Calculated results with some random noise added

Crystal & Space group & System & Functional & Remark & Result \\
\hline
diamond cubic Si & - & nearest-neighbor Ga_Si–V_Si pair & approximate HSE06 hybrid DFT & at or just beyond a band edge in HSE06 & transition level above valence band (-1/-2) 1.08 eV \\
BeO & P63mc & As migration by the interstitial mechanism, wurtzite, charge -1 & approximate r2SCAN meta-GGA & - & migration barrier (in all three dimensions) 1.24 eV \\
4H-SiC & - & nearest-neighbor As_Si–P_C pair & approximate HSE06 hybrid DFT & As_Si–P_C(+2) can rearrange into a lower defect & binding energy (positive if they attract) (As_Si(+1) + P_C(+1) → As_Si–P_C(+2)) -0.67 eV \\
wurtzite GaN & - & nearest-neighbor F_N–S_N pair & approximate HSE06 hybrid DFT & - & binding energy (positive if they attract) (F_N(+2) + S_N(+1) → F_N–S_N(+3)) -0.74 eV \\
monoclinic HfO₂ & - & nearest-neighbor In_Hf–Hᵢ pair & approximate HSE06 hybrid DFT & - & binding energy (positive if they attract) (In_Hf(-1) + H_i(-1) → In_Hf–H_i(-2)) -0.13 eV \\
wurtzite AlN & P63mc & Hf on Al's site next to Y on Al's site & approximate HSE06 hybrid DFT & - & transition level above valence band (+1/0) 4.54 eV \\
β-Ga₂O₃ & - & nearest-neighbor Ca_Ga–Sn_Ga pair & approximate HSE06 hybrid DFT & - & transition level above valence band (+1/0) 0.48 eV \\
α-Al2O3 & R-3c & Ca on Al's site next to interstitial Cu & approximate HSE06 hybrid DFT & the host may rearrange around Ca_Al–Cu_i(-2) & transition level above valence band (0/-2) 7.3 eV \\
monoclinic ZrO₂ & - & nearest-neighbor Fᵢ–Hᵢ pair & approximate HSE06 hybrid DFT & F_i–H_i can rearrange into a lower defect; F_i can rearrange into a lower defect & binding energy (positive if they attract) (F_i(-1) + H_i(+1) → F_i–H_i(0)) 1.15 eV \\
alpha-quartz SiO₂ & P3₂21, #154 & nearest-neighbor Mg_Si–Sn_Si pair & approximate HSE06 hybrid DFT & - & binding energy (positive if they attract) (Mg_Si(-2) + Sn_Si(0) → Mg_Si–Sn_Si(-2)) 0.36 eV \\